Estimates, from a fitted model

compound | ML-estimated Debye temperature θ_D [K]
NiSiO: 522
Sr8Mn2.99Fe0.01N9: 314
NdSb2In: 217
Fe4Se3: 262
Ti0.28V0.72: 335
Mg2Ni9Pr: 369
Ir2STi4: 346
La3Ni2B2N2.5C0.4: 326
RbAlS2: 218
Ru0.39Rh0.61: 507
Cu2ZnGe0.8Si0.2Se4: 269
Gd14Pt3: 170
Li0.12Cu0.18TaS2: 273
HfIrGe: 288
Cs2Al0.1Ga1.9S5: 180
tetragonal Zr2Ni0.82Fe0.18 [I4/mcm, #140]: 224
ytterbium disilicide: 355
W3Ge7: 453
AuGa5Tb: 265
tetragonal Ba2Cu2O2Si2Sr [I4/mmm, #139]: 295
Sb0.9Bi0.1Br3: 119
YCuSb2: 223
Sn0.65In0.35Bi2Se4: 173
BCd2Rh3: 313